Neural-network predictions for known or invented materials (not simulated directly)

[ML-r2SCAN+rVV10] YCsSe2 [R-3m], (01-12) facet: E_surf = 0.5 J m⁻²